Approximate values from a learned model for materials that may not exist (not calculations)

With ML-r²SCAN+rVV10, we obtain for the AuAl2(111)/1L-Bi2Te3 contact an unrelaxed work of adhesion of 0.73 J m-2.